Rough figures, taken from calculations and perturbed at random

Crystal & Space group & System & Theory & Result \\
\hline
α-Al2O3 & - & interstitial H as a nearest neighbour of Ca at a site normally held by Al & approximate HSE06 & transition level below conduction band (0/-2) 2.06 eV \\
wurtzite GaN & P63mc & B atom occupying a Ga site next to Mn in place of one Ga atom & approximate HSE06 & energy of the 0/-1 transition below the conduction band bottom 1.4 eV \\